Values estimated by a neural network (not calculations).

ML-r²SCAN+rVV10 gives 91.3TiO2–8.7La2O3 glass (mol%) (remark: a learned potential made the glass) an E_form of -3.42 eV/atom.